Estimates from a network trained on simulations for known or invented materials (not calculations).

[ML-r²SCAN] HfNbN₃ [R3c], neutral V_N defect, N-rich chemical potentials: defect formation energy = 3.1 eV